The ML-estimated formation enthalpy per atom of KPH4O5, for what it's worth, is -1.69 eV atom⁻¹. The ML-estimated melting point of Mn0.94Li0.06Te, for what it's worth, is 1600 kelvins. The ML-estimated band gap of Al2TiTe4, for what it's worth, is 1.4 electronvolts. The ML-estimated Debye temperature of BaFeH4NF6, for what it's worth, is 312 K.